Machine-learning estimates, not calculations

| Formula | Case | Method | Migration barrier [eV] |
|---|---|---|---|
| β-Ga₂O₃ | interstitial nickel diffusion, charge state 0 | surrogate DFT-r2SCAN | 0.37 |